These calculated values have been blurred a little, so none is exact

* ZnSe, interstitial As atoms carrying total charge -1, zinc-blende: approximate r2SCAN (remark: In r2SCAN, at the highest saddle, a mostly filled level lies 0.18 eV above the host's conduction edge, so with that method's gap the defect may not hold this charge there) rate-limiting migration barrier (in all three dimensions) 0.58 eV
* silicon, Pt on Si's site next to interstitial O: approximate HSE06 transition level above valence band (0/-1) 0.94 eV
* α-quartz SiO2, first-neighbour pair formed by C on the Si sublattice and a single C atom replacing O: approximate HSE06 transition level above valence band (+2/+1) 1.76 eV
* monoclinic ZrO2, single Nb atom replacing Zr directly beside a single Sr atom replacing Zr: approximate HSE06 (remark: the host may rearrange around Nb_Zr–Sr_Zr(+2); a lower state of Nb_Zr–Sr_Zr(+2) may be missing; the host may rearrange around Nb_Zr–Sr_Zr(+1)) transition level for +2/+1 relative to the VBM 0.97 eV
* HfZrO4 (Pc), La_Zr-Y_Hf pair, an ordered alloy: approximate HSE06 (remark: the host may rearrange around La_Zr–Y_Hf(+1)) thermodynamic +1/0 level above the valence band 0.65 eV
* monoclinic HfO2, La_Hf substitution: approximate HSE06 (remark: the host may rearrange around La_Hf(+1); the host may rearrange around La_Hf(+2)) E(+2/+1) − E_VBM 0.57 eV
* HfSiO4 (I41/amd), P atom occupying a Si site paired with substitutional Y on the Hf sublattice: approximate HSE06 binding energy (positive if they attract) (P_Si(+1) + Y_Hf(-1) → P_Si–Y_Hf(0)) 0.27 eV
* C (Fd-3m), single B atom replacing C in the first coordination shell of substitutional S on the C site: approximate HSE06 transition level above valence band (0/-1) 4.68 eV
* Al2O3, diffusing Sn interstitials in charge state 0, corundum: approximate r2SCAN (remark: In r2SCAN a form with the displaced host atom further from the guest, or the host further rearranged, lies up to 0.4 eV below the lowest compact form) migration enthalpy (in all three dimensions) 2.28 eV
* rhombohedral LaAlO3, Al monovacancy and one F atom in place of a host O atom on neighbouring sites: approximate HSE06 (remark: the host may rearrange around F_O–v_Al(0)) binding energy for all-neutral constituents 5.51 eV
* Cu2O (Pn-3m), H interstitial in the -1 charge state, cuprite: approximate r2SCAN (remark: The lowest form's or the saddle's largest moves, in the smaller cell and then in HSE06, add up to over 0.8 Å, so HSE06's value is less sure) kinetic barrier to long-range diffusion (in all three dimensions) 0.47 eV
* wurtzite AlN (P63mc), nearest-neighbour configuration of the S-on-N substitution and B substituting for Al: approximate HSE06 binding energy for all-neutral constituents 1.54 eV